At the ML-r²SCAN with HSE06's shift level, a-Ta26.3Ba1.5Nb1.5O70.8 (remark: a learned potential made the glass; this method failed a lab check) shows a predicted E_Tauc of 4.59 eV.
According to ML-r²SCAN with HSE06's shift, a-ZrAsTe (atomic ratio Zr:As:Te = 23:44:33) (remark: a learned potential made the glass; this method failed a lab check) has a predicted E_Tauc of 1.11 eV.
According to ML-r²SCAN with HSE06's shift, a-Li29.3Zr11Si7.7O52 (remark: a learned potential made the glass; this method failed a lab check) has a predicted E_Tauc of 5.48 eV.
At the ML-r²SCAN with HSE06's shift level, a-InSnSe (atomic ratio In:Sn:Se = 21:13:66) (remark: a learned potential made the glass; this method failed a lab check) shows a predicted E_Tauc of 1.09 eV.
At the ML-r²SCAN with HSE06's shift level, amorphous Hf47Al23Te20Mo10 oxynitride with 19% N (remark: a learned potential made the glass; this method failed a lab check) shows a predicted E_Tauc of 3.40 eV.
At the ML-r²SCAN with HSE06's shift level, a-B–Si–Al–O–N (17.4 at.% B, 12.8 at.% Si, 12.3 at.% Al, 32.2 at.% O and 25.3 at.% N) (remark: a learned potential made the glass; this method failed a lab check) shows a predicted E_Tauc of 5.14 eV.
According to ML-r²SCAN with HSE06's shift, a-Al–Y–Hf–Si–O–N (15.5 at.% Al, 9.9 at.% Y, 8.8 at.% Hf, 5.6 at.% Si, 47 at.% O and 13.2 at.% N) (remark: a learned potential made the glass; this method failed a lab check) has a predicted E_Tauc of 4.44 eV.
According to ML-r²SCAN with HSE06's shift, a-Nb17.2Al15.9O66.9 (remark: a learned potential made the glass; this method failed a lab check) has a predicted E_Tauc of 4.35 eV.